Throughout this document, values are a machine-learned model's estimates of what the named functional would produce, not calculations or measurements. Some random noise has been added.

System: substitutional zinc on the Si site placed at the Hf-on-Si(001) interface (remark: an idealized interface); functional: ML-DFT (r2SCAN); segregation energy (dopant energy at the best interface site minus that inside the semiconductor): -2.22 eV.
The short answer is that the ML-DFT (r2SCAN) interface segregation energy for interstitial iron at the interface between Sr$_5$Ge$_3$ (relaxed from COD 8101451) and Si(110) (remark: an idealized interface) is -1.4 eV.
Our ML-DFT (r2SCAN) estimate of the work of separation for the Pd(001)/rutile-structured TiO$_2$(110) junction incorporating boron at a dose of 2.6e14 cm^-2 (remark: not checked against measurements) is about 1.01 J/m2.
Estimated binding energy (positive if they attract) (between neutral defects) for a vacancy of O next to C on Hf's site in monoclinic HfO2 (P21/c) (ML-hybrid DFT (HSE06)): 0.10 eV.
For the relaxed work of adhesion for Sn(100) in contact with rock salt-structured TaN(001) across an interface containing 9.4 atoms/nm² of carbon (remark: this method has passed no lab check, and failed one on pairs that react), the ML-r²SCAN+rVV10 value is about 0.9 J/m2.
The table lists the ML-hybrid DFT (HSE06) pair binding energy (neutral pair from neutral constituents, positive means attraction) for Li on Ge's site next to interstitial vanadium in alpha-quartz GeO2 (P3121) as 9.9 eV.
If ML-r²SCAN+rVV10 is used for the Ir(111)/Ta$_2$O$_5$(111) interface with 10.0 atoms/nm² of phosphorus (remark: this method failed a lab check: a work of adhesion's change between two substrates), the resulting work of adhesion (energy per area to part the interface into relaxed surfaces, leaving the impurity where the energy is lower) is 0.58 J/m2.
Modelling the Ta-vacancy pair (Ta_Si–Va_Ge) in zincblende GeSi (ordered alloy) with ML-hybrid DFT (HSE06), one finds that the binding energy of the complex for neutral pair from neutral constituents (energy released on pairing) is 2.79 eV.
With ML-DFT (r2SCAN), the impurity-modified work of separation for a layer of Pd(001) on a substrate of RuO$_2$(110) with zirconium at an areal density of 12.2 nm^-2 sandwiched between them (remark: not checked against measurements) is 4.82 J/m2.
Q: What is the ML-r²SCAN+rVV10 separation energy per unit area (after relaxation, impurity kept on the side that minimizes the energy) for the TiAl(101)/tetragonal zirconia-structured HfO$_2$(101) stack with 5.6 nitrogen atoms per square nanometre between the layers (remark: this method failed a lab check: a work of adhesion's change between two substrates)? A: about 1.84 J/m2.
The value we adopt for the ML-hybrid DFT (HSE06) complex binding energy (neutral defects, positive if bound) of the bismuth-copper pair (Bi$_{Hf}$–Cu$_{i}$) in m-HfO$_{2}$ is about 1.4 eV.
Turning to the Sn(100)-on-HfSi(210) interface carrying sulfur at a coverage of 1.17 ML (remark: this method has passed no lab check, and failed one on pairs that react), the ML-r²SCAN+rVV10 relaxed work of separation (impurity left on the energetically preferred surface) amounts to 1.1 J/m2.
The best-site segregation energy (interface minus semiconductor interior) that ML-DFT (r2SCAN) assigns to Zn (hcp) on Si(111) with a single selenium atom replacing Si at the interface (remark: an idealized interface) is -2.1 eV.
Checked the ML-DFT (r2SCAN) bulk-to-interface segregation energy for the As_Si substitutional defect at the plane of contact between LaSn$_3$ and Si(001) (remark: an idealized interface) and got -1.08 eV.
The short answer is that the ML-hybrid DFT (HSE06) binding energy E$_{b}$ for neutral pair from neutral constituents (positive means attraction) for the complex formed by a substitutional ruthenium impurity at the silicon site and a silicon vacancy in zincblende Si$_{0.5}$Ge$_{0.5}$ (F-43m, an ordered alloy) is 0.70 eV.
Estimated pairing energy (neutral pair from neutral constituents, isolated defects minus complex) for a pair made of Ni substituting for Ti and the W interstitial in anatase (titanium dioxide) (ML-hybrid DFT (HSE06)): about 4.1 eV.
The table lists the ML-hybrid DFT (HSE06) neutral complex binding energy for the first-neighbour pair formed by phosphorus occupying one Se site and the sulfur adatom in 1L-WSe$_2$ as 2.0 eV.
